Machine-learning estimates, not calculations

ML-estimated HSE06 run on β-Ga2O3, Sc_Ga-N_i complex (remark: shallow levels aren't counted) finished: E_C − ε(0/-1) = 1.49 eV
ML-HSE06 run on wurtzite GaN, nearest-neighbor pair of a Cl_i interstitial and O on the N site (remark: shallow levels aren't counted) finished: transition level below conduction band (+2/+1) = 1.6 eV